* Be3IrO6 (P21/c): ML-r2SCAN and HSE06 ε(0) 14.8
* cubic Cu3VS4(100) on a tetragonal MgF2(101) substrate: ML-r2SCAN+rVV10 with HSE06 band edges valence band offset E_v(Cu3VS4) − E_v(MgF2) 5.22 eV
* cubic CaO(100) on a tetragonal PbF4(001) substrate: ML-r2SCAN+rVV10 with HSE06 band edges valence band offset E_v(CaO) − E_v(PbF4) 3.03 eV
* AlSiO3 (P-31m), F_O center: ML-r2SCAN with HSE06 band edges (remark: further charges may be stable) transition level ε(0/+1) measured from the VBM 4.32 eV
* monolayer BiOBr in contact with WSi2(110): ML-r2SCAN+rVV10 with HSE06 band edges (remark: this method failed a lab check) Schottky barrier height for electrons -0.56 eV
* crystalline Ni3Al/a-ZrO2: ML-DFT-r2SCAN (remark: a learned potential made the glass) W_sep (unrelaxed) 1.83 J/m²
* Y8Tl2Ga3Co7 (Pnma), (001) surface: ML-DFT-r2SCAN γ_surf 1.13 J/m²
* SbBC4N4 (P-43m): ML-DFT-HSE06 optical dielectric constant 2.98
* interface of Cd0.4375Zn0.5625S with AlP0.125As0.875, (001) orientation, at the in-plane lattice constant of GaAs: ML-HSE06+SOC (remark: this method failed a lab check) valence band offset E_v(Zn0.5625Cd0.4375S) − E_v(AlAs0.875P0.125) -1.01 eV
* interface of GaAs with In0.3125Al0.6875As0.8125P0.1875, (001) orientation, at the in-plane lattice constant of ZnSe0.5Te0.5: ML-HSE06+SOC (remark: this method failed a lab check) conduction band offset E_c(In0.3125Al0.6875As0.8125P0.1875) − E_c(GaAs) 0.53 eV
* Fm-3m Al(110) on R-3m RbLaS2(0001): ML-r2SCAN+rVV10 with HSE06 band edges (remark: this method failed a lab check) Schottky barrier height for electrons 3.04 eV
* interface of β-In0.5Al1.5O3 with β-AlGa0.5In0.5O3, (−201) orientation, at the in-plane lattice constant of β-Ga2O3: an ML model of a dielectric-dependent hybrid+SOC (remark: this method failed a lab check) conduction band offset E_c(β-AlIn0.5Ga0.5O3) − E_c(β-Al1.5In0.5O3) -0.71 eV
* Li4AlRhO6 (C2): ML-DFT-r2SCAN plasma energy 0.75 eV
* amorphous Sb47Ga10S43: ML-r2SCAN+rVV10 (remark: a learned potential made the glass) density (d) 4.66 g/cm3
* amorphous Bi0.59Al0.21Sc0.15Y0.05O1.306N0.129: ML-r2SCAN+rVV10 (remark: a learned potential made the glass) density (d) 6.90 g/cm3
* K2V(PO4)2 (C2/m): ML-r2SCAN+U m_h* 9.3 mₑ
* IrPtSe4 (P-43m): ML-DFT-PBEsol predicted band-gap energy 0.00 eV
* Cs2Y2B2P4O16(OH)2 (P-1): ML-DFT-HSE06 predicted band-gap energy 7.43 eV
* Pt2Zn3 (Cmcm), (041)-oriented surface: ML-DFT-r2SCAN E_vac − E_F 4.60 eV
* amorphous Ta42Al30Hf28 oxide: ML-r2SCAN+rVV10 (remark: a learned potential made the glass) energy of formation from the elements -3.26 eV/atom
* AlVAs4 (Cm), (010)-oriented surface: an ML model of the study of adsorption in HSE06 (starting from r2SCAN+rVV10's structures) H adsorption energy (HSE06) -0.41 eV
* Al(NH3)2Br3 (C2/m): ML-r2SCAN+rVV10 m_e* 0.38 mₑ
* BeAl2O4(100) (olivine type)–K(110) interface: ML-r2SCAN+rVV10 (remark: this method failed a lab check) separation work 1.04 J/m²
* orthorhombic Ca2Sn(001) with a 1T'-MoTe2(001) overlayer: ML-r2SCAN+rVV10 with HSE06 band edges (remark: this method failed a lab check) Schottky barrier height for electrons 0.56 eV